Machine-learning estimates, not calculations

estimated r²SCAN+rVV10 run on LaAsTe(001)/4H SiC(11-20) junction finished: separation work = 1.16 J m-2
estimated r²SCAN+rVV10 run on V(100)/Ti4O5(001) junction finished: separation work = 2.8 J m-2
estimated r²SCAN+rVV10 run on Zr2Se(010)/hexagonal CdSe(10-10) junction (remark: this method failed a lab check: work of separation) finished: separation work = 1.62 J m-2
estimated r²SCAN+rVV10 run on Th(110)/Ta3Al2C(110) junction finished: separation work = 3.45 J m-2
estimated r²SCAN+rVV10 run on Pt2Ge(11-21)/Gd2BiO2(101) junction finished: separation work = 1.65 J m-2
estimated r²SCAN+rVV10 run on P4132 Mo3Al2C(110) on P42/mnm Ti2N(111) finished: separation work = 4.03 J m-2
estimated r²SCAN+rVV10 run on HfSe3(001)/MgH2(100) junction finished: separation work = 0.18 J m-2
estimated r²SCAN+rVV10 run on NbB2(10-11)/AgAlTe2(110) junction (remark: this method failed a lab check: work of separation) finished: separation work = 0.97 J m-2